Output of a DFT surrogate (not simulated directly).

ML-r²SCAN+rVV10 gives amorphous Sn49In27Ga24 oxide (remark: a learned potential made the glass) a Young's modulus of 123 GPa.
ML-r²SCAN+rVV10 with HSE06 band edges gives monolayer ZrNCl on ZrSiS (remark: this method failed a lab check) an electron barrier of 0.34 eV.
ML-r²SCAN+rVV10 gives amorphous Ge24Sb24Se52 (remark: a learned potential made the glass) a density of 4.99 g/cm³.
ML-r²SCAN+rVV10 predicts that ReLiF6 (C2/m, #12) has an estimated band gap of 0.50 eV.
ML-r²SCAN+rVV10 predicts that amorphous 68.2HfO2–14.1La2O3–14.1ZrO2–3.5Ta2O5 (mol%) (remark: a learned potential made the glass) has a Young's modulus of 122 GPa.
an ML model of a dielectric-dependent hybrid+SOC predicts that the La0.5Y0.5Ga0.5Lu0.5O3/PbZr0.5Sn0.5O3 heterojunction, strained to SrTiO3 (001) (remark: this method failed a lab check) has a hole barrier from the first layer into the second of -0.43 eV.
ML-r²SCAN+rVV10 gives Cs and Hg on each other's sites in SnHgCs2Te3S (Cm, #8) (charge: 0) an energy to exchange two nearby atoms of 1.96 eV.
ML-DD-RSH-CAM gives a Pd-on-Ca substitution in TiCa6O8 (Fm-3m, #225) (remark: further charges may be stable) a transition level above valence band (+1/0) of 3.18 eV.
ML-hybrid DFT (HSE06) predicts that amorphous Al74Si11Y8La7 oxide (remark: a learned potential made the glass) has an estimated gap with tail states of 5.40 eV.
ML-r²SCAN+rVV10 gives Rb10Se4S (Cm, #8) a mean electron mass of 0.35 electron masses.
ML-DFT (r2SCAN) predicts that PdIrCo8Ca10 (I4/mmm, #139) has a shear modulus of 23.8 GPa.
ML-r²SCAN+rVV10 with HSE06 band edges gives Zr2Ni(101) deposited on BaBr2(100) (remark: this method failed a lab check) an electron barrier of 1.19 eV.